Rough figures, taken from calculations and perturbed at random

Crystal & Space group & Case & Theory & Remark & Result \\
\hline
hexagonal BN & - & interstitial Mg (Mgᵢ) diffusion, doubly positive & approximate r²SCAN & - & migration energy in the (0 0 1) plane 1.24 eV \\
zincblende ZnTe & - & interstitial Ag (Agᵢ) diffusion, singly positive & approximate r²SCAN & - & energy barrier for three-dimensional migration 0.07 eV \\
TiO2 & P42/mnm & Be migration by the interstitial mechanism, rutile, charge +2 & approximate r²SCAN & - & energy barrier for migration along [0 0 1] 0.52 eV \\
monoclinic HfO₂ & - & interstitial Ta (Taᵢ) diffusion, doubly positive, unpaired electrons: 1 & approximate r²SCAN & - & energy barrier for migration along [1 0 1] 2.49 eV \\
bulk 2H-MoS₂ & - & interstitial Ti (Tiᵢ) diffusion, doubly positive, unpaired electrons: 2 & approximate r²SCAN & r2SCAN's barrier changed by -0.16 eV from the smaller supercell to the larger, so it may not be converged in the cell's size & migration energy in the (0 0 1) plane 1.39 eV \\
monoclinic ZrO₂ & - & interstitial Co (Coᵢ) diffusion, triply positive, unpaired electrons: 2 & approximate r²SCAN & If the spin changes on the way, to 4 unpaired electrons, the barrier in r2SCAN could be as low as 2.93 eV & migration energy in the (1 0 0) plane 2.7 eV \\
fluorite-type CaF₂ & - & interstitial O (Oᵢ) diffusion, net charge 0 & approximate r²SCAN & - & energy barrier for three-dimensional migration 0.42 eV \\